A fitted model's guesses for real and hypothetical materials (not simulated directly)

We ran ML-r2SCAN meta-GGA on the (10-12) surface of RaMg2N2 [P-3m1] and found that its E_vac − E_VBM is 2.38 eV.
When the diplatinum silicide/β-Ga2O3(100) metal-semiconductor junction is calculated with ML-r2SCAN meta-GGA, the interfacial energy per unit area (γ_int) is 0.62 J m⁻².